crystal & space group & case & functional & remark & result \\
\hline
Fm$\bar{3}$m CaSe(100)/F$\bar{4}$3m VFeSb(110) interface & - & - & ML-r²SCAN+rVV10 with HSE06 band edges & - & band offset VBM(CaSe) − VBM(VFeSb) -1.39 eV \\
amorphous Mg39Si33Al28 oxide & - & - & ML-DFT-HSE06 & a learned potential made the glass & estimated electronic band gap taking tail states into account 5.26 eV \\
Pt(111) on top of BaWO$_4$(101) (scheelite structure) & - & - & ML-r²SCAN+rVV10 & this method failed a lab check & W$_{sep}$ 0.61 J m-2 \\
hexagonal cesium nickel fluoride & #194 & (10$\bar{1}$0) surface plane, from the bulk band edges & ML-DFT-HSE06 & - & VBM depth below vacuum 6.75 eV \\
In$_{0.1875}$Al$_{0.75}$Ga$_{0.0625}$As$_{0.375}$P$_{0.625}$/Al$_x$Ga$_{1-x}$P (x = 0.8125) interface, coherently strained to (110)-oriented AlP & - & - & ML-HSE06 + spin-orbit coupling & this method failed a lab check & band offset CBM(Al$_{0.8125}$Ga$_{0.1875}$P) − CBM(In$_{0.1875}$Al$_{0.75}$Ga$_{0.0625}$As$_{0.375}$P$_{0.625}$) 0.12 eV \\
AgLuS2 & Pnma & (100) surface & ML-DFT-r2SCAN & - & VBM depth below vacuum 6.15 eV \\
InAlP$_2$(110) with a HfRh overlayer & - & - & ML-r²SCAN with HSE06 band edges & this method failed a lab check & φ$_{Bn}$ 0.95 eV \\
P63/mmc GaS(0001) on I-42d AgGaS2(110) & - & - & ML-r²SCAN+rVV10 with HSE06 band edges & - & band offset VBM(GaS) − VBM(AgGaS$_2$) 0.38 eV \\